crystal	space group	theory	ε(0)
CaScSe(BSe3)	Pnma	ML-DFT-r2SCAN	14